Surrogate-model predictions

* I4/mmm La2BiO2(103) on Fm-3m PtSn2(111): surrogate r2SCAN+rVV10 work of separation 0.91 J/m²